largely disordered Zr3Al/HfSiO4 gate stack; ML-r2SCAN (remark: a learned potential made the glass); unrelaxed work of separation: 2.9 J/m²
amorphous Ge-Se-Te-Si (35 at.% Se, 18 at.% Te and 9 at.% Si, balance Ge); an ML model of a learned potential; density: 4.6 g/cm³
Mg28Zr2Co2Sb3 in R-3, pair of Co_Mg and Mg_Co antisite defects, charge: 0; ML-r2SCAN; energy to exchange two nearby atoms: 0.6 eV
CrB(111) (Cmcm)/La2SiO5(100) (P2_1/c) contact; ML-r²SCAN+rVV10 with HSE06 band edges (remark: this method failed a lab check); electron barrier: 2.9 eV